ML-DFT-r2SCAN gives the (103) surface plane of Mn2RhAu in Pmmm a work function of 4.48 eV.